Estimated by a model fitted to DFT

## bcc W(110)/hexagonal Ti(10-10) interface
ML-predicted r2SCAN+rVV10 results
interface separation energy: 5.82 J/m^2